a film of CuAu (101) on LaInO3 (100) was studied in ML-r2SCAN+rVV10 with HSE06 band edges, where its n-SBH equals 1.8 eV.
C16H8F6O2(210) surface (P2_1/c) was studied in ML-DFT (r2SCAN), where its ionization potential (IP) equals 6.1 eV.